Surrogate-model predictions

At the estimated r2SCAN+rVV10 level, Ti5Te4(100) on top of AgScSe2(10-10) (remark: this method failed a lab check: work of separation) shows a work of separation of 0.84 J/m².
At the estimated r2SCAN+rVV10 level, BiNbO4(010) on top of NiPS3(001) shows a work of separation of 0.33 J/m².
At the estimated r2SCAN+rVV10 level, Fm-3m AgCl(100) on P21/c Ba2TiO4(001) shows a work of separation of 0.87 J/m².
According to estimated r2SCAN+rVV10, Re(0001) deposited on ZrO2(100) (polar orthorhombic hafnia structure) (remark: this method failed a lab check: a work of adhesion's change between two substrates) has a work of separation of 1.82 J/m².
At the estimated r2SCAN+rVV10 level, Hf3Ge2(110) on top of TmNiSb(110) (remark: this method failed a lab check: work of separation) shows a work of separation of 2.86 J/m².
At the estimated r2SCAN+rVV10 level, LaZn(100) on top of MnIr(101) shows a work of separation of 3.13 J/m².
At the estimated r2SCAN+rVV10 level, RuAl(110) deposited on GaPO4(01−12) (berlinite type) (remark: this method failed a lab check: a work of adhesion's change between two substrates) shows a work of separation of 1.4 J/m².
According to estimated r2SCAN+rVV10, Ca(001) deposited on W2C(111) (ζ-Fe2N type) (remark: this method has passed no lab check, and failed one on pairs that react) has a work of separation of 2.4 J/m².